Compound, Theory, Remark, Tensile modulus [GPa]
amorphous Co52B30Ni15Ta3, ML-r2SCAN meta-GGA, a learned potential made the glass; the modulus is about 15% above a fully relaxed glass's, 194